Provenance: each value below was estimated by a machine-learned model emulating the named method, and none was calculated or measured. Some random noise has been added.

Result for the first-neighbour pair formed by one Ca atom in place of a host Ge atom and the Ru interstitial in Ge (Fd-3m), ML-HSE06 level, binding energy (cost of moving the two defects far apart, all species neutral): about 2.2 eV.
The value we adopt for the ML-HSE06 overall cluster binding energy (all species neutral, positive when more stable than the fully separated parts) of the vacancy-dopant cluster Mg3PV in Ge (Fd-3m) is 4.6 eV.
For reference, the ML-HSE06 defect-pair binding energy for a single Fe interstitial next to interstitial Zn in SiGe, ordered as zinc blende (the real alloy is random) (remark: all defects neutral) is about 1.1 eV.
For the complex formed when the Ru_i defect joins the dopant-decorated vacancy Si4V in germanium (remark: all defects neutral), ML-HSE06 gives the binding energy of the added interstitial as 5.19 eV.
In the case of the Fe_Si substitutional defect adjacent to a single Au atom replacing Si in SiGe (F-43m), the defect binding energy (pair and separate parts all uncharged, positive means bound) from ML-HSE06 is 0.4 eV.
The table lists the ML-HSE06 defect-pair binding energy (all species neutral, positive for attraction) for an interstitial H atom and Co on the Ge sublattice on neighbouring sites in SiGe as 2.1 eV.
For Pd on the Si sublattice directly beside the Br_Si substitutional defect in Si, the neutral-state binding energy expected from ML-HSE06 is about 2.5 eV.
